Learned estimates of DFT results (not first-principles results).

Tl7HgRu8O28 [#166] by ML-r2SCAN (remark: without LO-TO splitting) => ω_max(Γ) 692 cm-1
Be2Ga2Se4S [#164] by ML-r²SCAN+rVV10 (remark: without LO-TO splitting) => ω_max(Γ) 623 cm-1
BaB3N3F2 [P-1] by ML-r²SCAN+rVV10 (remark: without LO-TO splitting) => ω_max(Γ) 1522 cm-1
ditantalum pentoxide [#11] by ML-r²SCAN+rVV10 (remark: without LO-TO splitting) => ω_max(Γ) 958 cm-1